Estimates, from a fitted model

# ML-estimated band gap [eV]; ML-estimated enthalpy of formation [eV/atom]
AlH2.98Br0.02, 4.20 -0.03
La0.9Y0.1RhO3, 1.36 -2.46
C0.67S1.98Se0.02, 2.53 0.16
Cu1.001Ga3.886Tb0.5Se8.613, 1.65 -0.80
In2SrMnS6, 1.69 -1.11
Cl3Cr0.9Sb0.1, 2.09 -1.34
Al0.54Ga0.46P, 2.39 -0.66
GdLi2BrO5, 4.61 -1.90
FeSn0.6Ge0.4Se, 0.48 -0.31
In0.61Ga0.39CuSe2, 1.22 -0.54
Si0.01Zr0.99O1.4Se0.5, 3.18 -3.22
TiFe2C (space group Fm-3m), 0.19 -0.38
Cr6CoCuS11, 0.78 -0.83
Ge2Tl2Te2S3, 1.44 -0.36
LaCu3S3, 1.64 -1.07
ordered BeGe0.5Si0.5P2, 1.85 -0.42
Pb0.98Ag0.02Se, 0.25 -0.49
YbBr2.99Mo0.01, 3.21 -2.05
ordered CuTe0.5S1.5 (space group Pnma), 1.26 -0.19
Ag2NiSnS4, 1.24 -0.36
Al0.77In0.23As0.9Sb0.1, 1.85 -0.48
Mg2S3 (space group I4_1md), 3.19 -1.29
ScZnAsO, 1.49 -1.86
Rb2NaCe0.8Sb0.2Br6, 2.76 -1.98